Estimates, from a fitted model

# ML-estimated electron affinity [eV]; ML-estimated bulk modulus K [GPa]; ML-estimated band gap [eV]; ML-estimated melting point [K]; ML-estimated volume per atom [Å³]
NaLiF2 (sodium lithium fluoride): -0.74 54 11.66 1095 10.4
BN0.07As0.93: 4.60 144 1.51 1795 13.4
KI0.2Br0.8: 0.94 14.5 6.51 980 38
SiH6CBr3N: 2.39 9.5 4.30 402 16.3
MgO2 (magnesium oxide): 1.17 151 6.15 1713 9.5